A fitted model's guesses for known or invented materials:

Calculations on MnThTe₂ (P3m1, #156) with ML-hybrid DFT (HSE06) yield an estimated band gap of 0.0 eV.